Machine-learning estimates, not calculations

According to surrogate r2SCAN, substitutional Fe on the Zn sublattice diffusing with a Zn vacancy [0] in ZnSe [F-43m] (zinc-blende) has a migration barrier of 1.54 eV. At the ML-HSE06 level, a Ni atom at an interstitial site beside an extra, interstitial Na atom in silicon shows a binding energy of the complex formed via Na_i(+1) + Ni_i(0) → Na_i–Ni_i(+1) of 0.06 eV. According to ML-predicted HSE06, Sr on Si's site next to interstitial H in beta-Si3N4 has a binding energy of the complex formed via Sr_Si(-1) + H_i(+1) → Sr_Si–H_i(0) of 1.89 eV. According to ML-estimated HSE06, the nearest-neighbour configuration of the Na_Ti substitutional defect and a vacancy left by a missing O atom in anatase TiO2 [I41/amd] (remark: shallow levels aren't counted) has a depth of the +1/-1 level below the CBM of 2.36 eV. At the ML-predicted HSE06 level, the Lu_B-O_i pair in cubic BAs shows a binding energy (attraction positive) for Lu_B(0) + O_i(0) → Lu_B–O_i(0) of 0.47 eV. At the ML-estimated HSE06 level, a nearest-neighbor pair of a Si atom occupying an O site and an Al atom occupying a La site in hexagonal La2O3 (remark: shallow levels aren't counted) shows a +6/+4 thermodynamic level below the CBM of 3.08 eV. At the estimated HSE06 level, a single Cl interstitial with interstitial Li as its nearest neighbour in monoclinic ZrO2 shows a defect-pair binding energy for Cl_i(-1) + Li_i(+1) → Cl_i–Li_i(0) of 0.64 eV. According to ML-predicted HSE06, an extra, interstitial H atom beside C in place of one O atom in litharge-type SnO has a binding energy (positive if they attract) (between neutral defects) of 0.61 eV. According to ML-estimated HSE06, niobium substituting for silicon next to tellurium replacing an oxygen atom in α-quartz SiO2 [P3221] has a defect-pair binding energy for Nb_Si(+1) + Te_O(+2) → Nb_Si–Te_O(+3) of -0.03 eV. At the ML-HSE06 level, C on Al's site next to Zn on Al's site in θ-Al2O3 shows a binding energy (Fermi level at the conduction band's bottom) of -0.42 eV. At the ML-HSE06 level, the 1NN complex of As at a site normally held by C with C substituting for Si in 4H-SiC shows a complex binding energy for total charge 0 of 1.37 eV. At the ML-predicted HSE06 level, S substituting for O next to Si at an O site in HfZrO4 [Pc] (an ordered alloy) shows a complex binding energy for total charge 0 of 1.23 eV.